Formula, Method, Remark, Result
amorphous Sb27Ge18S55, ML-HSE, a learned potential made the glass, estimated band gap excluding tail states 2.21 eV
amorphous S50Al45Ta5 oxynitride with 23% N, an ML model of a learned potential, -, ρ 3.31 g/cm³